# Predictions of a model fitted to DFT for possibly hypothetical materials

## a-Si23.7Y9Al3.2O60.9N3.2
ML-r²SCAN results
remark: a learned potential made the glass
E_form: -3.04 eV per atom

## a-Si24.2Y15.5O37.4N22.9
ML-r²SCAN results
remark: a learned potential made the glass
E_form: -2.52 eV per atom

## amorphous Al63La27Ge10 oxide
ML-r²SCAN results
remark: a learned potential made the glass
E_form: -3.21 eV per atom

## amorphous antimony-selenium-sulfur (54 at.% Sb, 14 at.% Se and 32 at.% S)
ML-r2SCAN+D3 results
remark: a learned potential made the glass
E_form: -0.11 eV per atom

## amorphous silicon-tellurium-selenium-sulfur (22 at.% Si, 21 at.% Te, 25 at.% Se and 32 at.% S)
ML-r2SCAN+D3 results
remark: a learned potential made the glass
E_form: -0.32 eV per atom

## amorphous Mg/La-doped SiO2 (8 cation % Mg and 6 cation % La)
ML-r²SCAN results
remark: a learned potential made the glass
E_form: -2.96 eV per atom

## amorphous Sb oxynitride with 11% N
ML-r²SCAN results
remark: a learned potential made the glass
E_form: -1.51 eV per atom

## a-Mg27.2Al12.9Si4.5O55.5
ML-r²SCAN results
remark: a learned potential made the glass
E_form: -2.93 eV per atom

## amorphous arsenic-antimony-tellurium-sulfur (6 at.% As, 7 at.% Sb, 68 at.% Te and 19 at.% S)
ML-r2SCAN+D3 results
remark: a learned potential made the glass
E_form: 0.06 eV per atom

## amorphous Si83Sc17 oxide
ML-r²SCAN results
remark: a learned potential made the glass
E_form: -3.02 eV per atom

## amorphous germanium-tellurium-oxygen (22 at.% Ge, 64 at.% Te and 14 at.% O)
ML-r2SCAN+D3 results
remark: a learned potential made the glass
E_form: -0.12 eV per atom

## amorphous silicon-antimony-tellurium-sulfur (11 at.% Si, 20 at.% Sb, 5 at.% Te and 64 at.% S)
ML-r2SCAN+D3 results
remark: a learned potential made the glass
E_form: -0.29 eV per atom

## a-Si21.7Sc9.6Ta3.1O65.6
ML-r²SCAN results
remark: a learned potential made the glass
E_form: -3.10 eV per atom

## a-Mg20.97Si18.55Ti0.81O59.68
ML-r²SCAN results
remark: a learned potential made the glass
E_form: -2.94 eV per atom

## a-Y14La13.3Si10.6O62.1
ML-r²SCAN results
remark: a learned potential made the glass
E_form: -3.47 eV per atom

## a-Si17.1Mg15.5La7.1O60.3
ML-r²SCAN results
remark: a learned potential made the glass
E_form: -3.11 eV per atom

## amorphous germanium-arsenic-tellurium (27 at.% Ge, 39 at.% As and 34 at.% Te)
ML-r2SCAN+D3 results
remark: a learned potential made the glass
E_form: 0.09 eV per atom

## amorphous arsenic-antimony-sulfur (21 at.% As, 28 at.% Sb and 51 at.% S)
ML-r2SCAN+D3 results
remark: a learned potential made the glass
E_form: -0.12 eV per atom

## amorphous germanium-antimony-tellurium-selenium (19 at.% Ge, 16 at.% Sb, 12 at.% Te and 53 at.% Se)
ML-r2SCAN+D3 results
remark: a learned potential made the glass
E_form: -0.15 eV per atom

## a-Si22.7La12.8O64.5
ML-r²SCAN results
remark: a learned potential made the glass
E_form: -3.23 eV per atom

## amorphous Si47Sr22La17Al14 oxide
ML-r²SCAN results
remark: a learned potential made the glass
E_form: -3.22 eV per atom

## a-Y24.6Mg11.4Si7.9O39.8N16.3
ML-r²SCAN results
remark: a learned potential made the glass
E_form: -2.75 eV per atom

## amorphous germanium-silicon-arsenic-sulfur (10 at.% Ge, 20 at.% Si, 52 at.% As and 18 at.% S)
ML-r2SCAN+D3 results
remark: a learned potential made the glass
E_form: -0.11 eV per atom

## amorphous Si47Sr45Al8 oxide
ML-r²SCAN results
remark: a learned potential made the glass
E_form: -3.16 eV per atom

## amorphous gallium-germanium-silicon-tellurium-selenium (4 at.% Ga, 51 at.% Ge, 10 at.% Si, 24 at.% Te and 11 at.% Se)
ML-r2SCAN+D3 results
remark: a learned potential made the glass
E_form: -0.01 eV per atom

## amorphous germanium-tellurium (8 at.% Ge and 92 at.% Te)
ML-r2SCAN+D3 results
remark: a learned potential made the glass
E_form: 0.11 eV per atom

## amorphous gallium-sulfur (63 at.% Ga and 37 at.% S)
ML-r2SCAN+D3 results
remark: a learned potential made the glass
E_form: -0.49 eV per atom

## a-Si21.6La11.1Ta2.1O65.2
ML-r²SCAN results
remark: a learned potential made the glass
E_form: -3.19 eV per atom

## a-Si21.7Y11.1Sc2.9O64.3
ML-r²SCAN results
remark: a learned potential made the glass
E_form: -3.25 eV per atom

## a-La21.8Si12.2Ti3O63
ML-r²SCAN results
remark: a learned potential made the glass
E_form: -3.45 eV per atom

## Ga7Si3 metallic glass
ML-r2SCAN+D3 results
remark: a learned potential made the glass
E_form: -0.52 eV per atom

## amorphous As82Al14Sc4 oxide
ML-r²SCAN results
remark: a learned potential made the glass
E_form: -2.06 eV per atom